Machine-learning estimates, not calculations

Calculations on the monoclinic MgMoO₄(110)/tetragonal MgH₂(101) interface with estimated r²SCAN+rVV10 yield a separation work of 0.6 J/m^2.
Calculations on the orthorhombic Nb₂B₃(010)/monoclinic Ba₃P₁₄(010) interface with estimated r²SCAN+rVV10 (remark: this method failed a lab check: work of separation) yield a separation work of 2.5 J/m^2.
Calculations on the rhombohedral KSmS₂(0001)/scheelite-type CaZnF₄(112) interface with estimated r²SCAN+rVV10 yield a separation work of 0.3 J/m^2.
With estimated r²SCAN+rVV10, we obtain for brookite-structured TiO₂(001) with a Na(110) overlayer (remark: this method failed a lab check: a work of adhesion's change between two substrates) an ideal work of separation (W_sep) of 1.2 J/m^2.
With estimated r²SCAN+rVV10, we obtain for the body-centered cubic Li(110)/orthorhombic ScAlO₃(100) interface (remark: this method failed a lab check: work of separation) a separation work of 1.7 J/m^2.
With estimated r²SCAN+rVV10, we obtain for the cubic CoSi₂(111)/trigonal MgBr₂(0001) interface (remark: this method failed a lab check: work of separation) a separation work of 0.3 J/m^2.
With estimated r²SCAN+rVV10, we obtain for the MgCu2-type ScNi₂(110)/tetragonal WSi₂(001) interface a separation work of 4.5 J/m^2.
With estimated r²SCAN+rVV10, we obtain for the bct In(110)/hexagonal WC(101̄0) interface a separation work of 1.9 J/m^2.
Calculations on the face-centered cubic Rh(110)/α-NdB₃O₆(101̄) interface with estimated r²SCAN+rVV10 (remark: this method failed a lab check: work of separation) yield a separation work of 1.2 J/m^2.
With estimated r²SCAN+rVV10, we obtain for R-3m BaTiF6(10-10) on I41/a CaWO4(001) a separation work of 0.5 J/m^2.
With estimated r²SCAN+rVV10, we obtain for C2/m NbSb2(001) on Fm-3m NaCl(100) (remark: this method failed a lab check: work of separation) a separation work of 0.6 J/m^2.
With estimated r²SCAN+rVV10, we obtain for the cubic MgPd(111)/cubic ZnSe(111)A interface (remark: this method failed a lab check: work of separation) a separation work of 1.3 J/m^2.
With estimated r²SCAN+rVV10, we obtain for the orthorhombic ScSi(001)/tetragonal Sr₄P₂O(001) interface (remark: this method failed a lab check: work of separation) a separation work of 1.2 J/m^2.
With estimated r²SCAN+rVV10, we obtain for the orthorhombic Ba₃P₄(010)/tetragonal CuGaS₂(101) interface a separation work of 0.9 J/m^2.
With estimated r²SCAN+rVV10, we obtain for the tetragonal CrO₂(110)/orthorhombic KAuO₂(010) interface (remark: this method failed a lab check: work of separation) a separation work of 0.7 J/m^2.
Calculations on the cubic Nb₃Sn(100)/hexagonal NiAs(101̄1) interface with estimated r²SCAN+rVV10 yield a separation work of 3.5 J/m^2.
With estimated r²SCAN+rVV10, we obtain for the tetragonal Zr₅Te₄(100)/hexagonal Hf₅Ge₃(101̄0) interface a separation work of 1.7 J/m^2.
Calculations on Pm-3m LaPb3(100) on I41/a CaWO4(101) with estimated r²SCAN+rVV10 (remark: this method failed a lab check: work of separation) yield a separation work of 0.8 J/m^2.
With estimated r²SCAN+rVV10, we obtain for the full-Heusler Co₂FeSi(110)/tetragonal NbP(001) interface a separation work of 4.5 J/m^2.
With estimated r²SCAN+rVV10, we obtain for the cubic TiW(100) [bcc (100)]/hexagonal BeO(112̄0) interface (remark: this method failed a lab check: work of separation) a separation work of 2.3 J/m^2.
Calculations on P6222 NbGe2(10-10) on I4/mcm Pt3Ge(101) with estimated r²SCAN+rVV10 yield a separation work of 3.1 J/m^2.
With estimated r²SCAN+rVV10, we obtain for the tetragonal Hf₂Ge(101)/scheelite-type SrZnF₄(101) interface (remark: this method failed a lab check: work of separation) a separation work of 1.8 J/m^2.
Calculations on Pm-3m SrZrO3(100) on P-3m1 SrZn2P2(10-11) with estimated r²SCAN+rVV10 yield a separation work of 1.2 J/m^2.
With estimated r²SCAN+rVV10, we obtain for Ta(110) on B-ended W2B(001) (CuAl2 structure) (remark: this method has passed no lab check, and failed one on pairs that react) an ideal work of separation (W_sep) of 5.5 J/m^2.
Calculations on Pm-3m BaMoO3(100) on P21/c NdSe2(100) with estimated r²SCAN+rVV10 (remark: this method failed a lab check: work of separation) yield a separation work of 1.6 J/m^2.
With estimated r²SCAN+rVV10, we obtain for Im-3m Li(111) on P4/mmm NbIr(101) a separation work of 2.2 J/m^2.
With estimated r²SCAN+rVV10, we obtain for B-terminated Mo₂B(001) with a Pt(001) overlayer (remark: this method has passed no lab check, and failed one on pairs that react) an ideal work of separation (W_sep) of 5 J/m^2.
With estimated r²SCAN+rVV10, we obtain for the rhombohedral RbNdSe₂(0001)/rhombohedral Fe₂O₃(0001) interface a separation work of 0.7 J/m^2.
Calculations on the face-centered cubic Au(111)/half-Heusler TaRuSb(100) interface with estimated r²SCAN+rVV10 (remark: this method failed a lab check: work of separation) yield a separation work of 2.5 J/m^2.
With estimated r²SCAN+rVV10, we obtain for the CdI2-type PdTe₂(0001)/cubic RuAl(110) interface a separation work of 2.1 J/m^2.
With estimated r²SCAN+rVV10, we obtain for Pbam Ru5Si3(100) on Pnma InSbS3(001) (remark: this method failed a lab check: work of separation) a separation work of 2.9 J/m^2.
Calculations on the tetragonal AlInAs₂(001) [zincblende (100)]/zinc-blende BN(100) interface with estimated r²SCAN+rVV10 yield a separation work of 1.3 J/m^2.